Neural-network predictions for known or invented materials.

1. LuYO2S [P3m1, No. 156]: ML-DFT-r2SCAN mh 1.11 m₀